Values estimated by a neural network for real and hypothetical materials

SnAuRb2 (I-4c2), Ca substituting for Sn (CaSn) | ML-HSE06 hybrid DFT (remark: further charges may be stable) | transition level above valence band (+1/0): 0.37 eV